Neural-network predictions for materials that may not exist (not first-principles results):

| formula | space group | method | remark | maximum zone-center phonon frequency (no LO-TO splitting) [1/cm] |
|---|---|---|---|---|
| Ba2LuO6Sb | #225 | ML-r²SCAN+U | without LO-TO splitting | 773 |
| CeCrMnO6Sr | #4 | ML-r²SCAN+U | without LO-TO splitting | 716 |
| Ag2Se3SiTeZn | #1 | ML-r²SCANh | without LO-TO splitting | 404 |
| InNa3S3 | #15 | ML-r2SCAN meta-GGA | without LO-TO splitting | 347 |